Surrogate-model predictions

Pnma Co2Si(101) on I4/mmm SrO2(001) by surrogate r2SCAN+rVV10 (remark: this method failed a lab check: work of separation) → work of separation 3.02 J/m²
ZrSi2(021) on hexagonal CdSe(10-10) by surrogate r2SCAN+rVV10 (remark: this method failed a lab check: work of separation) → work of separation 0.77 J/m²
KTaO3(110) (cubic perovskite type)–Pb(001) interface by surrogate r2SCAN+rVV10 (remark: this method failed a lab check: a work of adhesion's change between two substrates) → work of separation 0.43 J/m²
V6Si5(010) on Hf(10-10) by surrogate r2SCAN+rVV10 → work of separation 4.37 J/m²